Estimates for ideal, clean interfaces

CuAu(101) on top of molybdenum disilicide-type WSi2(110) was studied in ML-r²SCAN+rVV10 (remark: this method has passed no lab check, and failed one on pairs that react), where its ideal work of separation (W_sep) equals 2.92 J/m2.

an I4/mmm Ca4Sb2O(001)/P-31m CaSb2O6(10-12) stack was studied in ML-r²SCAN+rVV10, where its separation work equals 1.25 J/m2.